Predictions of a model fitted to DFT for real and hypothetical materials.

When BaZnSnSe4 [P3_1] is calculated with ML-r2SCAN, the high-frequency dielectric constant is 6.03.
We ran ML-r2SCAN on NaTaWN4 [P2_1] and found that its high-frequency dielectric constant is 6.49.
When BaZnGeSe4 [Ama2] is calculated with ML-r2SCAN, the high-frequency dielectric constant ε_∞ (r2SCAN) is 5.62.
We ran ML-r2SCAN on ErAlGeO5 [Pbam] and found that its high-frequency dielectric constant ε_∞ (r2SCAN) is 3.64.
When Ca2YNbO6 [C2/m] is calculated with ML-r2SCAN, the high-frequency dielectric constant is 4.26.
When Mn2(AsO4)Cl [Pna2_1] is calculated with ML-r2SCAN+U and HSE06, the high-frequency dielectric constant is 3.17.
When neptunium trioxide (NpO3) [P4_2/mbc] is calculated with ML-r2SCAN, the high-frequency dielectric constant ε_∞ (r2SCAN) is 5.36.
We ran ML-r2SCAN on ErY(BO3)2 [R-3] and found that its high-frequency dielectric constant ε_∞ (r2SCAN) is 3.23.
When HfNb4Ag3PS12 [I-42m] is calculated with ML-HSE06, the high-frequency dielectric constant is 7.69.
When ScGeH3CO3 [R-3] is calculated with ML-HSE06, the high-frequency dielectric constant is 2.88.
When CsRb3Zr2Sb4 [P2_1/m] is calculated with ML-r2SCAN, the high-frequency dielectric constant is 6.75.
We ran ML-HSE06 on dicalcium silicate (Ca2SiO4) [Fd-3m] and found that its high-frequency dielectric constant is 3.05.
We ran ML-r2SCAN+U and HSE06 on MnHfO3 [P6_3cm] and found that its high-frequency dielectric constant is 4.10.
We ran ML-r2SCAN on SbMoO4F [P2_1/c] and found that its high-frequency dielectric constant is 4.17.
We ran ML-HSE06 on TbNbO4 [C2/c] and found that its high-frequency dielectric constant is 4.25.
We ran ML-HSE06 on BaCa2ZrO5 [Immm] and found that its high-frequency dielectric constant is 3.71.